Machine-learning estimates, not calculations

crystal; space group; case; method; result
zinc-blende ZnTe; -; vacancy-mediated Si diffusion on the Zn sublattice, neutral charge state; ML-predicted HSE06; migration barrier 1.93 eV
2H-MoS2; P63/mmc; B on Mo's site next to Zr on Mo's site; ML-HSE06; binding energy (positive if they attract) (Fermi level at mid-gap) -0.02 eV